Within ML-r²SCAN+SOC, trigonal Rb2HfTeO6 (P-31c, #163) is found to have a conduction-band spin-splitting coefficient α of 0.0000 eV Å.
Within ML-r²SCAN+SOC, trigonal Zr2N2S (P-3m1, #164) is found to have a conduction-band spin-splitting coefficient α of 0.0000 eV Å.
Within ML-r²SCAN+SOC, BaFeH9C17S6O3 (Pm) is found to have a conduction-band spin-splitting coefficient α of 0.0649 eV Å.
Within ML-r²SCAN+SOC, monoclinic C2H4F2O6Pb2Se2 (C2/c, #15) is found to have a conduction-band spin-splitting coefficient α of 0.0000 eV Å.
Within ML-r²SCAN+SOC, trirutile-type Al2TeO6 is found to have a conduction-band spin-splitting coefficient α of 0.0000 eV Å.
Within ML-r²SCAN+SOC, orthorhombic CsNa2NbSe4 (Ama2, #40) is found to have a conduction-band spin-splitting coefficient α of 0.0804 eV Å.
Ba2CaMg3Te3Se3 (P-1) was studied in ML-r²SCAN+SOC, where its conduction-band spin-splitting coefficient α equals 0.0000 eV Å.
Within ML-r²SCAN+SOC, monoclinic Sb2O2(WO3) (Cm, #8) is found to have a conduction-band spin-splitting coefficient α of 0.3415 eV Å.
Within ML-r²SCAN+SOC, tetragonal K2BaPa2O7 (I4/mmm, #139) is found to have a conduction-band spin-splitting coefficient α of 0.0000 eV Å.
orthorhombic CsAg2Cl3 (Immm, #71) was studied in ML-r²SCAN+SOC, where its conduction-band spin-splitting coefficient α equals 0.0000 eV Å.
Within ML-r²SCAN+SOC, trigonal K2LiPaO4 (P-3m1, #164) is found to have a conduction-band spin-splitting coefficient α of 0.0000 eV Å.
Within ML-r²SCAN+SOC, trigonal Ca10(O2)(AsO4)6 (P-3, #147) is found to have a conduction-band spin-splitting coefficient α of 0.0000 eV Å.